# Properties predicted by machine learning for possibly hypothetical materials

Cr7Pt3 (Im-3m, cubic)
functional: ML-r2SCAN
imaginary part of the dielectric constant due to interband transitions at 2 eV: 21.3